Read every value below as a machine-learned estimate of what the stated method would give, not as a calculation or measurement. Some random noise has been added.

For an interface between V3Ge and Si(111) containing interstitial Li (remark: an idealized interface), the interfacial dopant segregation energy at the ML-predicted DFT (r2SCAN) level of theory is -0.99 eV.
The binding energy (positive if they attract) (between neutral defects) obtained with ML-predicted hybrid DFT (HSE06) for the N–F complex (N_P–F_P) in zinc-blende InP is 0.6 eV.
According to ML-predicted hybrid DFT (HSE06), the E$_{bind}$ for neutral pair from neutral constituents (isolated defects minus complex) for the $\mathrm{W_{i}}$–$\mathrm{N_{i}}$ pair in zincblende Si$_{0.5}$Ge$_{0.5}$ (ordered alloy) equals 1.56 eV.
The segregation energy that ML-predicted DFT (r2SCAN) assigns to vanadium at an interstitial site located at the Si(100)/Zr0.9Al0.1O1.95 boundary (remark: an idealized interface; a learned potential made the glass) is about -0.08 eV.
ML-predicted hybrid DFT (HSE06) | a Br–N defect pair (Br_Ge–N_Si) in zinc-blende Si₀.₅Ge₀.₅ (ordered alloy structure) | binding energy (positive if they attract) (between neutral defects) | 2.41 eV
The table lists the ML-predicted r2SCAN+rVV10 relaxed separation energy per unit area for Ga(010) on WSi-ended W5Si3(110) with S at 1.14 monolayer coverage trapped beneath the film (remark: this method has passed no lab check, and failed one on pairs that react) as 0.83 J/m^2.
